## In2Rh4ZnP3 in P21
ML-r²SCAN results
dielectric loss factor ε″ at 633 nm wavelength: 19.0

## CuFeNiPt in P1
ML-r²SCAN results
dielectric loss factor ε″ at 633 nm wavelength: 29.0

## Hf5Pd4Ga6 in Immm
ML-r²SCAN results
dielectric loss factor ε″ at 633 nm wavelength: 23.0

## CoRh$_{2}$Sc$_{4}$ in R-3m
ML-r²SCAN results
dielectric loss factor ε″ at 633 nm wavelength: 16.7

## Ge$_{2}$MgPt$_{2}$Sr in P-3m1
ML-r²SCAN results
dielectric loss factor ε″ at 633 nm wavelength: 10.3

## Au$_{4}$Ca$_{3}$Sr in Pmm2
ML-r²SCAN results
dielectric loss factor ε″ at 633 nm wavelength: 6.5

## CaPdGa11 in C2/m
ML-r²SCAN results
dielectric loss factor ε″ at 633 nm wavelength: 32.4

## Hf$_{3}$Mn$_{2}$N$_{10}$Ti$_{6}$ in Fm-3m
ML-r²SCAN results
dielectric loss factor ε″ at 633 nm wavelength: 9.0

## AlHfZn$_{4}$ in P2$_{1}$/m
ML-r²SCAN results
dielectric loss factor ε″ at 633 nm wavelength: 28.0

## In$_{4}$LiMg$_{5}$ in Cc
ML-r²SCAN results
dielectric loss factor ε″ at 633 nm wavelength: 23.7

## GeCo4Rh in P1
ML-r²SCAN results
dielectric loss factor ε″ at 633 nm wavelength: 24.7

## CoSe2 in Pnnm
ML-r²SCAN results
dielectric loss factor ε″ at 633 nm wavelength: 12.0

## Cu$_{5}$Pt$_{3}$ in I4/mmm
ML-r²SCAN results
dielectric loss factor ε″ at 633 nm wavelength: 19.1

## CoIrTi$_{2}$Y in I4mm
ML-r²SCAN results
dielectric loss factor ε″ at 633 nm wavelength: 20.4

## La4Ga in I4/m
ML-r²SCAN results
dielectric loss factor ε″ at 633 nm wavelength: 27.4

## Y2Zr3Cu13Sn2Pt12 in F-43m
ML-r²SCAN results
dielectric loss factor ε″ at 633 nm wavelength: 21.6